1. Te7S30 [P1]: ML-r2SCAN meta-GGA ion-clamped dielectric constant (r²SCAN) 6.26